Surrogate-model predictions

formula & method & remark & work of separation [J/m²] \\
\hline
Pd(110)/LaCuOSe(101) junction & ML-predicted r2SCAN+rVV10 & this method failed a lab check: work of separation & 1.88 \\
NiGe(001)/rhombohedral MoS$_{2}$(0001) junction & ML-predicted r2SCAN+rVV10 & this method failed a lab check: work of separation & 0.51 \\
P-62m TaN(10-11) on P63/mmc Hf2S(0001) & ML-predicted r2SCAN+rVV10 & - & 4.59 \\
LaB$_{6}$(111)/Pd$_{3}$Sn(111) junction & ML-predicted r2SCAN+rVV10 & - & 2.62 \\
Sr$_{3}$V$_{2}$O$_{8}$(01$\bar{1}$2)/ZnAl$_{2}$O$_{4}$(100) junction & ML-predicted r2SCAN+rVV10 & - & 1.61 \\
NiO(100)/TmOI(001) junction & ML-predicted r2SCAN+rVV10 & - & 0.42 \\
YB$_{4}$(001)/HfN(100) junction & ML-predicted r2SCAN+rVV10 & - & 3.02 \\
Fm-3m Ni(111) on P42/nmc Nb4O5(201) & ML-predicted r2SCAN+rVV10 & - & 2.77 \\
PdCoO$_{2}$(0001)/Ta$_{5}$N$_{6}$(0001) junction & ML-predicted r2SCAN+rVV10 & - & 4.7 \\
Sc$_{5}$Si$_{3}$(10$\bar{1}$0)/AlB2-type YSi$_{2}$(10$\bar{1}$1) junction & ML-predicted r2SCAN+rVV10 & - & 2.31 \\
TaB$_{2}$(0001)/Dy(10$\bar{1}$0) junction & ML-predicted r2SCAN+rVV10 & - & 4.35 \\
ScPt(110)/BaAg$_{2}$(011) junction & ML-predicted r2SCAN+rVV10 & - & 1.48 \\